Machine-learning estimates, not calculations

Within ML-estimated r2SCAN, Ga migration by the interstitial mechanism in C [Fd-3m] (diamond-cubic, charge -1) is found to have a rate-limiting migration barrier of 4.45 eV.

Within surrogate HSE06, a complex of substitutional Lu on the Hf site and Ni at an interstitial site at nearest-neighbour separation in monoclinic HfO2 (remark: shallow levels aren't counted) is found to have a 0/-1 charge-state transition energy above the VBM of 3.55 eV.

As on Si's site next to interstitial K in α-quartz SiO2 was studied in ML-predicted HSE06 (remark: shallow levels aren't counted), where its +2/+1 charge-state transition energy above the VBM equals 2.9 eV.

Within ML-estimated HSE06, Be on Al's site next to Te on N's site in wurtzite AlN (remark: shallow levels aren't counted) is found to have a transition level below conduction band (+2/+1) of 4.52 eV.